Estimates from a network trained on simulations for possibly hypothetical materials (not first-principles results):

ML-r2SCAN+rVV10 with HSE06 band edges run on Pt(111) contact to 1L-BiOCl (remark: this method failed a lab check) finished: n-type SBH = 0.49 eV
ML-r2SCAN+rVV10 with HSE06 band edges run on monolayer phosphorene on Cd(10-10) (remark: this method failed a lab check) finished: n-type SBH = 0.32 eV
ML-r2SCAN+rVV10 with HSE06 band edges run on monolayer h-BN on Co(0001) (remark: this method failed a lab check) finished: n-type SBH = 2.12 eV
ML-r2SCAN+rVV10 with HSE06 band edges run on Ta(110) contact to 1L-GaSe (remark: this method failed a lab check) finished: n-type SBH = 1.61 eV
ML-r2SCAN+rVV10 with HSE06 band edges run on Ru(0001) contact to 1L-SnS (remark: this method failed a lab check) finished: n-type SBH = 0.82 eV
ML-r2SCAN+rVV10 with HSE06 band edges run on RuAl(110) contact to 1L-MoSi₂N₄ (remark: this method failed a lab check) finished: n-type SBH = 0.62 eV
ML-r2SCAN+rVV10 with HSE06 band edges run on Sn(101) contact to 1L-PdSe₂ (remark: this method failed a lab check) finished: n-type SBH = 0.69 eV
ML-r2SCAN+rVV10 with HSE06 band edges run on monolayer α-In2Se3 (octahedral In down) on TiN(100) (remark: this method failed a lab check) finished: n-type SBH = -0.55 eV
ML-r2SCAN+rVV10 with HSE06 band edges run on monolayer MoSe2 on Ti2CCl2 (remark: this method failed a lab check) finished: n-type SBH = 0.92 eV
ML-r2SCAN+rVV10 with HSE06 band edges run on Zr(0001) contact to 1L-PtTe₂ (remark: this method failed a lab check) finished: n-type SBH = 1.00 eV
ML-r2SCAN+rVV10 with HSE06 band edges run on ZrTe₂ contact to 1L-BiOCl (remark: this method failed a lab check) finished: n-type SBH = 0.32 eV
ML-r2SCAN+rVV10 with HSE06 band edges run on Pd(100) contact to 1L-PdSe₂ (remark: this method failed a lab check) finished: n-type SBH = 0.98 eV
ML-r2SCAN+rVV10 with HSE06 band edges run on HfN(100) contact to 1L-SnS (remark: this method failed a lab check) finished: n-type SBH = 0.52 eV
ML-r2SCAN+rVV10 with HSE06 band edges run on PdTe₂ contact to 1L-PdS₂ (remark: this method failed a lab check) finished: n-type SBH = 0.73 eV
ML-r2SCAN+rVV10 with HSE06 band edges run on ZrSiS contact to 1L-PbI₂ (remark: this method failed a lab check) finished: n-type SBH = 0.59 eV
ML-r2SCAN+rVV10 with HSE06 band edges run on NbSe₂ contact to 1L-MoSSe (Se side down) (remark: this method failed a lab check) finished: n-type SBH = 1.73 eV
ML-r2SCAN+rVV10 with HSE06 band edges run on monolayer MoSi2N4 on Bi(0001) (remark: this method failed a lab check) finished: n-type SBH = 0.30 eV
ML-r2SCAN+rVV10 with HSE06 band edges run on monolayer Bi2Se3 on Ag(110) (remark: this method failed a lab check) finished: n-type SBH = -0.89 eV
ML-r2SCAN+rVV10 with HSE06 band edges run on monolayer MoSe2 on Fe(110) (remark: this method failed a lab check) finished: n-type SBH = 0.79 eV
ML-r2SCAN+rVV10 with HSE06 band edges run on CoSi₂(111) contact to 1L-Sb₂Te₃ (remark: this method failed a lab check) finished: n-type SBH = -0.03 eV
ML-r2SCAN+rVV10 with HSE06 band edges run on Ti(0001) contact to 1L-MoSSe (Se side down) (remark: this method failed a lab check) finished: n-type SBH = 0.88 eV
ML-r2SCAN+rVV10 with HSE06 band edges run on VS₂ contact to 1L-phosphorene (remark: this method failed a lab check) finished: n-type SBH = 1.28 eV
ML-r2SCAN+rVV10 with HSE06 band edges run on Sb(011̄2) contact to 1L-WSe₂ (remark: this method failed a lab check) finished: n-type SBH = 0.75 eV
ML-r2SCAN+rVV10 with HSE06 band edges run on ZrSiTe contact to 1L-WSe₂ (remark: this method failed a lab check) finished: n-type SBH = 1.43 eV